At the ML-r2SCAN+rVV10 level, tungsten oxytetrafluoride [I4, No. 79] (at 300 kelvin) shows a κL (isotopically pure) of 1.7 W/mK.
At the ML-r2SCAN+U level, HgMnWO6 [P4_2nm, No. 102] (at 300 kelvin) shows a κL (isotopically pure) of 4 W/mK.